# Properties predicted by machine learning for real and hypothetical materials (not calculations)

[ML-r2SCAN] Ti6Pd16Al7 in Fm-3m: formation energy from the elements = -0.7 eV/atom
[ML-HSE06+D3] caesium tribromide (CsBr₃) in P6₃/mmc: formation energy from the elements = -1.0 eV/atom
[ML-r2SCAN] La₃Mg₃Zn₁₃Ir₄Rh₅ in P6/mmm: formation energy from the elements = -0.5 eV/atom
[ML-r2SCAN+D4] Ta₂O₃(TeO₃)₂ in C2/m: formation energy from the elements = -2.2 eV/atom